amorphous Si42S58 by an ML model of a learned potential -> mass density ρm 1.79 g cm⁻³
amorphous Ta12As11Se58S19 by an ML model of a learned potential -> mass density ρm 4.21 g cm⁻³
Ge18Te44Se38 glass by an ML model of a learned potential -> mass density ρm 4.79 g cm⁻³
Ga41As11Se48 glass by an ML model of a learned potential -> mass density ρm 4.55 g cm⁻³
Y0.38Si0.36Sr0.26O1.266N0.189 glass by an ML model of a learned potential -> mass density ρm 4.16 g cm⁻³
Si0.47Mg0.21La0.19Ti0.13O1.362N0.222 glass by an ML model of a learned potential -> mass density ρm 3.67 g cm⁻³
Sc0.7Si0.3O0.931N0.479 glass by an ML model of a learned potential -> mass density ρm 3.60 g cm⁻³
amorphous Si67Sr33 oxynitride with 9% N by an ML model of a learned potential -> mass density ρm 3.16 g cm⁻³
amorphous Si52Mg28La20 oxide by an ML model of a learned potential -> mass density ρm 3.47 g cm⁻³
amorphous Ti42Si41Y14Sc3 oxynitride with 40% N by an ML model of a learned potential -> mass density ρm 3.87 g cm⁻³
35.1Sc2O3–64.9SiO2 glass (mol%) by an ML model of a learned potential -> mass density ρm 3.01 g cm⁻³
62.3Al2O3–36.1GeO2–1.6Ta2O5 glass (mol%) by an ML model of a learned potential -> mass density ρm 3.34 g cm⁻³
Sb33Si13Se41S13 glass by an ML model of a learned potential -> mass density ρm 4.29 g cm⁻³
Si15S9Se49Te27 glass by an ML model of a learned potential -> mass density ρm 4.03 g cm⁻³
amorphous As49Sc43Ti8 oxynitride with 36% N by an ML model of a learned potential -> mass density ρm 4.16 g cm⁻³
Ge36As10S32Se22 glass by an ML model of a learned potential -> mass density ρm 3.75 g cm⁻³
Si17Sb22Te61 glass by an ML model of a learned potential -> mass density ρm 5.07 g cm⁻³
amorphous Ge50Si14S36 by an ML model of a learned potential -> mass density ρm 3.39 g cm⁻³
Te0.9Sr0.1O1.577N0.215 glass by an ML model of a learned potential -> mass density ρm 4.72 g cm⁻³
amorphous Ge36Si12Sb6Se38Te8 by an ML model of a learned potential -> mass density ρm 4.43 g cm⁻³
Si16Se69Te15 glass by an ML model of a learned potential -> mass density ρm 3.94 g cm⁻³
66.3MgO–23.2SiO2–10.5Ta2O5 glass (mol%) by an ML model of a learned potential -> mass density ρm 4.26 g cm⁻³
Sb50S43Si7 glass by an ML model of a learned potential -> mass density ρm 4.32 g cm⁻³
Si0.57Al0.29Sc0.14O1.298N0.325 glass by an ML model of a learned potential -> mass density ρm 2.76 g cm⁻³
Si0.67Sr0.22Sc0.11O0.936N0.526 glass by an ML model of a learned potential -> mass density ρm 3.23 g cm⁻³
As8Si11Se81 glass by an ML model of a learned potential -> mass density ρm 3.78 g cm⁻³
40La2O3–31.8Al2O3–10Ta2O5–18.2SiO2 glass (mol%) by an ML model of a learned potential -> mass density ρm 5.23 g cm⁻³
amorphous Ge15Mo7Si4Se74 by an ML model of a learned potential -> mass density ρm 3.93 g cm⁻³
amorphous Si74Ta14Y12 oxynitride with 10% N by an ML model of a learned potential -> mass density ρm 3.40 g cm⁻³
Si0.4Mg0.33Sr0.27O1.298N0.068 glass by an ML model of a learned potential -> mass density ρm 3.30 g cm⁻³
Si31As11Sb58 glass by an ML model of a learned potential -> mass density ρm 5.07 g cm⁻³
Ge38Si11S51 glass by an ML model of a learned potential -> mass density ρm 3.02 g cm⁻³